Surrogate-model predictions for possibly hypothetical materials

We ran ML-DFT-r2SCAN on Co5 S6 in I41/amd, No. 141 and found that its modulus of rigidity (G) is 59 GPa.
When Mg13 Ni4 O18 V1 in C2/m, No. 12 is calculated with ML-r2SCAN+U, the modulus of rigidity (G) is 129 GPa.
When Cd1 F6 Ni1 in R-3, No. 148 is calculated with ML-r2SCAN+U, the modulus of rigidity (G) is 20.8 GPa.
We ran ML-DFT-r2SCAN on Al6 Cu3 Sr2 in P-62m, No. 189 and found that its modulus of rigidity (G) is 37.7 GPa.